Throughout this document, values are a machine-learned model's estimates of what the named functional would produce, not calculations or measurements. Some random noise has been added.

Within the surrogate HSE06 hybrid DFT approximation, the binding energy (positive if they attract) (between neutral defects) for carbon at the boron position next to lanthanum at the boron position (CB–LaB) in hexagonal boron nitride takes the value about 0.9 eV.
Evaluating the binding energy of the added interstitial for the Zr_i defect held at the dopant-decorated vacancy N2V in diamond-cubic Ge (remark: all defects neutral) with surrogate HSE06 hybrid DFT gives 5.02 eV.
The short answer is that the surrogate r2SCAN meta-GGA work of separation (relaxed separated slabs minus the joined interface, per unit area, with the impurity on its preferred side) for an overlayer of Pt (111) on ZrO2 (001) (tetragonal zirconia structure) with 9.0 atoms/nm² of N at the buried interface (remark: not checked against measurements) is 0.1 J m⁻².
For an interstitial aluminum atom adjacent to chlorine at the phosphorus position (Al_{i}–Cl_{P}) in ZB InP, we find the surrogate HSE06 hybrid DFT binding energy Eb (neutral pair from neutral constituents, > 0 is attractive) to be 0.60 eV.
In the case of Cu occupying one W site adjacent to a single Ti atom replacing W in single-layer WS2, the defect binding energy (pair and separate parts all uncharged, positive means bound) from surrogate HSE06 hybrid DFT is 1.2 eV.
The predicted relaxed interfacial work of separation for an interface holding Mg at a dose of 7.4e14 cm^-2 between Pt (001) and SrMoO4 (112) (scheelite type) (remark: not checked against measurements), using surrogate r2SCAN meta-GGA, is about 0.9 J m⁻².
Using surrogate HSE06 hybrid DFT, we find that the complex binding energy (neutral defects, energy released on pairing) for a gold-for-zinc substitution neighboring interstitial nitrogen in wurtzite ZnO (#186) is 1.57 eV.
For an interstitial W atom trapped by a cluster of one Si substituted next to a vacancy in germanium, the surrogate HSE06 hybrid DFT incremental binding energy (separate cluster and interstitial minus the combined complex, all neutral) is 3.7 eV.
[surrogate HSE06 hybrid DFT] The binding energy E_b (neutral defects, positive = bound) for a Pt–Se defect pair (Pt_i–Se_Si) in elemental silicon-I is about 0.7 eV.
Here the binding energy of the complex for neutral defects (energy cost of separating the pair) for a tungsten–vacancy defect pair (WHf–VSi) in tetragonal hafnium silicate (I4_1/amd) is given by surrogate HSE06 hybrid DFT as 3.6 eV.
We report the surrogate r2SCAN meta-GGA solute segregation energy (energy with the dopant at its preferred interface site less that with it in the semiconductor) for an interface between Al and Si (001) containing a substitutional In atom (remark: an idealized interface) as about -1.2 eV.
The value we adopt for the surrogate HSE06 hybrid DFT binding energy Eb (neutral defects, positive means attraction) of Ba on the Ge site complexed with Na on the Ge site in zinc blende Si0.5Ge0.5 (#216, an ordered alloy) is about 3.1 eV.
The surrogate r2SCAN meta-GGA prediction for the work of separation (relaxed, with the impurity staying on whichever surface gives the lower energy) of the Ni (001)-on-SrO (001) (rock salt type) interface carrying Cl at an areal density of 3.8 nm^-2 (remark: not checked against measurements) is about 0.25 J m⁻².
